Zr₃H₁₂N₁₂O₂ (space group P1̄) by ML-r2SCAN+rVV10 → CB1–CB2 separation 0.1 eV
amorphous B₀.₅₁C₀.₃₄N₀.₁₅ (density 2.751 g/cm³) by ML-r2SCAN+rVV10 (remark: a learned potential made the glass) → mean bond length ⟨d⟩ 1.59 Å
BaBe₃Zn₄Se₈ (space group P3̄) by ML-r2SCAN+rVV10 → largest gap in the phonon spectrum 157 cm^-1
CuSbTeS (space group Pnma), temperature: 300 K by ML-r2SCAN+rVV10 → percentage contribution of tunneling to thermal conductivity 8
SrBa₂Co₂ (space group I4/mmm) by ML-DFT (r2SCAN) → color coordinate L* 75
V₆CoC (space group Pm3̄) by ML-DFT (r2SCAN) → minimum unscreened ħω_p over polarizations 2.6 eV
Mg₅C₂N₆ (space group C2/m) by ML-DFT (r2SCAN) → F_vib including zero-point energy at 600 K 9 meV/atom
P-421c Pd4Se(001) on P-4m2 AlInP2(112) [zincblende (110)] by ML-r2SCAN+rVV10 with HSE06 band edges (remark: this method failed a lab check) → p-type SBH 1.1 eV
Mg₂Ga₂Te₅ (space group P3̄m1) by ML-r2SCAN+rVV10 and r2SCAN → polaron binding energy for electrons 9 meV
Cu3Au(111) on Nb2O5(100) (B-type pentoxide structure) by ML-r2SCAN+rVV10 → interface distance d_int 2.1 Å
La₁₅Mg₁₅Zr₆Ge₄Pd₅ (space group Pmmm) by ML-DFT (r2SCAN) → single-crystal elastic constant C33 79 GPa
Sr₂Al₂O₅ (space group C2/m), F_{O}, optimal growth conditions for forming the defect by ML-r2SCAN with HSE06 band edges (remark: further charges may be stable) → defect formation energy of the 0 charge state for EF at the valence band edge 2.1 eV